Machine-learning estimates, not calculations

{"formula": "hexagonal NbSe₂(0001) deposited on tetragonal CuMnAs(100)", "xc": "estimated r2SCAN+rVV10", "work of separation [J/m²]": 1.1}